## VAu2 on CdS(000-1)
ML-r2SCAN with HSE06 band edges results
remark: this method failed a lab check
n-type Schottky barrier height: 0.5 eV

## Fe in contact with α-Ga2O3 (0001)
ML-r2SCAN with HSE06 band edges results
remark: this method failed a lab check
n-type Schottky barrier height: 0.9 eV

## IrSi in contact with α-Ga2O3 (11-20)
ML-r2SCAN with HSE06 band edges results
remark: this method failed a lab check
n-type Schottky barrier height: 0.5 eV

## Nb2Se3 in contact with AlGaN2 (0001)
ML-r2SCAN with HSE06 band edges results
remark: this method failed a lab check
n-type Schottky barrier height: 0.9 eV

## HfSi2 in contact with GaN (000-1)
ML-r2SCAN with HSE06 band edges results
remark: this method failed a lab check
n-type Schottky barrier height: 0.9 eV

## WP2 in contact with AlN (0001)
ML-r2SCAN with HSE06 band edges results
remark: this method failed a lab check
n-type Schottky barrier height: 2.3 eV

## Ni2In3 on GaAs(001)
ML-r2SCAN with HSE06 band edges results
remark: this method failed a lab check
n-type Schottky barrier height: 0.7 eV

## YRh5 in contact with diamond (100)
ML-r2SCAN with HSE06 band edges results
remark: this method failed a lab check
n-type Schottky barrier height: 4.2 eV

## TaGe2 in contact with AlN (0001)
ML-r2SCAN with HSE06 band edges results
remark: this method failed a lab check
n-type Schottky barrier height: 2.7 eV

## HfRh in contact with Si (110)
ML-r2SCAN with HSE06 band edges results
remark: this method failed a lab check
n-type Schottky barrier height: 0.5 eV

## SrSi in contact with AlGaN2 (000-1)
ML-r2SCAN with HSE06 band edges results
remark: this method failed a lab check
n-type Schottky barrier height: 2.3 eV

## Ta3Sn in contact with AlN (000-1)
ML-r2SCAN with HSE06 band edges results
remark: this method failed a lab check
n-type Schottky barrier height: 2.2 eV